Estimates, from a fitted model

For each compound: ML-estimated elastic stiffness constant C44 [GPa]; ML-estimated incompressibility [GPa]; ML-estimated Debye temperature θ_D [K]; ML-estimated volume per atom [Å^3]; ML-estimated melting point [K]
K3Ti2Cd3F17: 19.4, 40.6, 301, 14.99, 950
Zn3Fe2WO9: 70, 178, 457, 10.67, 1500
Mg0.3Zn0.7S: 25.1, 70, 342, 20.6, 1700
ScGaFe: 60, 108, 378, 16.15, 1400
Tm2Ti2S7: 36.7, 78, 312, 20.0, 1500
MgCaSe2 (#166): 38.4, 54, 328, 23.4, 1900
Ca0.982Mn0.018O2H2: 11.5, 32.8, 408, 10.81, 1000
Zn0.97Mg0.0136Na0.0004Fe0.01Ca0.006CO3: 43.8, 128, 540, 9.50, 1100
Si0.97Tl0.03: 60, 89, 527, 20.6, 1400
Pd0.4Pt0.6: 84, 252, 258, 14.90, 1900
Li3ClO5: 24.2, 41.5, 479, 10.41, 750
Nb3Co0.14Rh0.86 (#223): 74, 220, 394, 16.73, 2100
Se5Sr3Tl4: 19.3, 31.4, 163, 30.7, 1300
Nb3P: 93, 209, 377, 16.25, 2200
RbCl0.95Br0.05: 4.79, 16.6, 166, 36.0, 960
cobalt metaborate (CoB2O4): 109, 197, 813, 8.62, 1700
Dy2Zr2O7: 92, 169, 517, 13.15, 2500
Ti0.76V0.24: 40.6, 106, 282, 16.61, 1600
Mn3Al2(GeO4)3: 89, 172, 607, 10.37, 1800
Al0.98In0.02: 29.3, 75, 421, 16.93, 890
CaIF: 13.2, 24.4, 207, 25.0, 1100
Rb2AgBiBr6: 7.7, 23.4, 139, 35.2, 780
Sb4Te3Ir3: 68, 124, 276, 22.8, 1600
MnHSn: 33.9, 54, 291, 14.13, 820
Ni54Mn23Al22.5Ga0.5: 113, 137, 378, 12.46, 1500
Co3.04Ga0.88Ta0.068Nb0.012: 101, 179, 360, 11.82, 1400
Ta0.93W0.07: 83, 206, 265, 17.92, 3100
Be0.95Ti0.05: 131, 122, 1127, 8.57, 1700
SnO1.84S0.16: 66, 157, 454, 12.84, 1800
RbLi3Cr2O8: 17.0, 31.7, 335, 14.44, 980
MgAs2: 25.4, 41.1, 267, 23.9, 1000
Gd2FeNi4Ge2 (#139): 54, 116, 302, 15.61, 1500